# Properties predicted by machine learning for possibly hypothetical materials

crystal & method & remark & Φ$_{m}$,eff [eV] \\
\hline
amorphous HfO$_{2}$–SiCd interface & ML-r2SCAN & a learned potential made the glass; this method failed a lab check & 3.76 \\